Rough figures, taken from calculations and perturbed at random

Crystal	Case	Functional	Remark	Transition level above valence band (0/-2) [eV]
monoclinic HfO2	In on Hf's site next to Y on Hf's site	approximate HSE06	the host may rearrange around In_Hf–Y_Hf(0)	0.89